Estimated by a model fitted to DFT

ML-predicted HSE06 gives a defect pair of W substituting for Hf and an interstitial Cr atom in m-HfO2 a binding energy (positive if they attract) (W_Hf(+2) + Cr_i(+4) → W_Hf–Cr_i(+6)) of -1.42 eV.

estimated HSE06 predicts that a defect pair of an O substitutional and a Se substitutional in diamond cubic Si (Fd-3m, #227) has a binding energy (positive if they attract) (Fermi level at mid-gap) of 2.44 eV.

ML-estimated HSE06 predicts that Mn on Zr's site next to Nb on Zr's site in monoclinic ZrO2 (P21/c) has a binding energy (positive if they attract) (between neutral defects) of 2.12 eV.

surrogate HSE06 predicts that a defect pair of S substituting for Si and Se substituting for Si in 4H-SiC (P6_3mc, #186) (remark: shallow levels aren't counted) has a transition level above valence band (+3/+2) of 0.6 eV.